Surrogate-model predictions

crystal & space group & case & functional & remark & result \\
\hline
diamond (C) & - & $\mathrm{C_{i}}$-$\mathrm{Sb_{C}}$ complex & ML-estimated HSE06 & shallow levels aren't counted & E(2+/+) - E$_{VBM}$ 0.09 eV \\
ZnTe & F-43m & C on Te's site next to interstitial Cu & ML-predicted HSE06 & shallow levels aren't counted & E(+/-) - E$_{VBM}$ 0.03 eV \\
sinoite (Si$_{2}$N$_{2}$O) & - & $\mathrm{Ca_{Si}}$-$\mathrm{Ag_{Si}}$ complex & surrogate HSE06 & shallow levels aren't counted & E(3-/4-) - E$_{VBM}$ 3.46 eV \\
A-type La$_{2}$O$_{3}$ & - & $\mathrm{Br_{O}}$-$\mathrm{B_{La}}$ complex & estimated HSE06 & shallow levels aren't counted & E(3+/2+) - E$_{VBM}$ 0.64 eV \\
monoclinic HfO2 & P21/c & N on O's site next to N on O's site & ML-predicted HSE06 & shallow levels aren't counted & E(+/2-) - E$_{VBM}$ 2.59 eV \\
sapphire (Al$_{2}$O$_{3}$) & - & $\mathrm{Sn_{Al}}$-$\mathrm{Cd_{Al}}$ complex & ML-HSE06 & shallow levels aren't counted & E(0/2-) - E$_{VBM}$ 6.23 eV \\
2H-WSe$_{2}$ & - & $\mathrm{Mn_{i}}$-$\mathrm{Lu_{W}}$ complex & surrogate HSE06 & shallow levels aren't counted & E(0/-) - E$_{VBM}$ 1.42 eV \\
wurtzite AlN & - & $\mathrm{Fe_{i}}$-$\mathrm{P_{Al}}$ complex & ML-HSE06 & shallow levels aren't counted & E(4+/3+) - E$_{VBM}$ 0.36 eV \\
hexagonal GaN & - & $\mathrm{P_{N}}$-$\mathrm{As_{Ga}}$ complex & ML-predicted HSE06 & shallow levels aren't counted & E(2+/0) - E$_{VBM}$ 2.35 eV \\
anatase TiO2 & I41/amd & Ca on Ti's site next to Y on Ti's site & ML-predicted HSE06 & shallow levels aren't counted & E(0/-) - E$_{VBM}$ 1.06 eV \\
4H-SiC & - & $\mathrm{O_{i}}$-$\mathrm{Cl_{Si}}$ complex & ML-estimated HSE06 & shallow levels aren't counted & E(-/2-) - E$_{VBM}$ 3.12 eV \\
baddeleyite (ZrO$_{2}$) & - & $\mathrm{Ta_{Zr}}$-$\mathrm{Be_{Zr}}$ complex & surrogate HSE06 & shallow levels aren't counted & E(-/2-) - E$_{VBM}$ 4.99 eV \\
bixbyite In$_{2}$O$_{3}$ & Ia$\bar{3}$ & $\mathrm{V_{In}}$-$\mathrm{C_{In}}$ complex & surrogate HSE06 & shallow levels aren't counted & E(+/0) - E$_{VBM}$ 1.83 eV \\
ZnGaInO$_{4}$ & P2/m & $\mathrm{Fe_{i}}$-$\mathrm{Ca_{In}}$ complex, ordered alloy structure & surrogate HSE06 & shallow levels aren't counted & E(3+/2+) - E$_{VBM}$ 0.35 eV \\
B4 ZnO & - & $\mathrm{Te_{O}}$-$\mathrm{Na_{Zn}}$ complex & surrogate HSE06 & shallow levels aren't counted & E(+/0) - E$_{VBM}$ 1.01 eV \\
rutile SnO$_{2}$ & P4$_{2}$/mnm & $\mathrm{N_{O}}$-$\mathrm{As_{Sn}}$ complex & estimated HSE06 & shallow levels aren't counted & E(3+/+) - E$_{VBM}$ 0.66 eV \\